Estimated by a model fitted to DFT

crystal; functional; remark; work per unit area to separate the interface into two free surfaces [J/m²]
Cu2ZnSnS4(100)/Ga2AsP(001) [zincblende (100)]; ML-estimated r2SCAN+rVV10; -; 0.9
ScPd3(100)/AlGaAs2(100) [zincblende (110)]; ML-estimated r2SCAN+rVV10; this method failed a lab check: work of separation; 2.3
BaSnO3(110)/RuSi(110); ML-estimated r2SCAN+rVV10; -; 2
Sr(0001)/V8N(110); ML-estimated r2SCAN+rVV10; -; 1.8
Fm-3m Pb(100) on Pm-3n Mo3Ga(111); ML-estimated r2SCAN+rVV10; -; 2.5
FeRh(110)/Cs(111); ML-estimated r2SCAN+rVV10; -; 0.8
Zr3Te(110)/CaHCl(001); ML-estimated r2SCAN+rVV10; this method failed a lab check: work of separation; 0.6
Fe3Si(100)/Ca3Ti2O7(100); ML-estimated r2SCAN+rVV10; this method failed a lab check: work of separation; 1.6